Surrogate-model predictions

Within ML-HSE06, C substituting for In and one O atom in place of a host P atom on neighbouring sites in zinc-blende InP (space group F-43m) is found to have a binding energy for all-neutral constituents of 1.63 eV.